Estimates for ideal, clean interfaces

* hexagonal Al$_5$C$_3$N(0001) on a cubic Ge(100) substrate: ML-r2SCAN+rVV10 W$_{sep}$ 0.9 J/m2
* orthorhombic ScGe(010) on an orthorhombic Co$_2$Si(100) substrate: ML-r2SCAN+rVV10 W$_{sep}$ 3.6 J/m2
* CsCl-type NdZn(100) on a tetragonal Pd$_4$S(001) substrate: ML-r2SCAN+rVV10 W$_{sep}$ 4 J/m2
* bct Pa(110) on a hexagonal Ta$_2$GaC(0001) substrate: ML-r2SCAN+rVV10 W$_{sep}$ 4.6 J/m2
* cubic TbNiSb(110) on a rhombohedral BiAlO$_3$(11$\bar{2}$0) substrate: ML-r2SCAN+rVV10 W$_{sep}$ 2.2 J/m2
* Pt3Sn(111) on Al-ended Nb2AlC(0001) (211 MAX structure): ML-r2SCAN+rVV10 (remark: this method has passed no lab check, and failed one on pairs that react) W$_{sep}$ 4 J/m2
* orthorhombic Sc$_2$S$_3$(001) on a tetragonal ZnGeP$_2$(110) substrate: ML-r2SCAN+rVV10 W$_{sep}$ 1.2 J/m2
* tetragonal TaO$_2$(100) on a cubic Ar(111) substrate: ML-r2SCAN+rVV10 (remark: this method failed a lab check: work of separation) W$_{sep}$ 0.2 J/m2